These calculated values have been blurred a little, so none is exact

α-Al2O3 in R-3c, F on O's site next to Ge on Al's site / approximate hybrid DFT (HSE06) / trap depth E<sub>c</sub> − E<sub>t</sub> (2+/0) 3.47 eV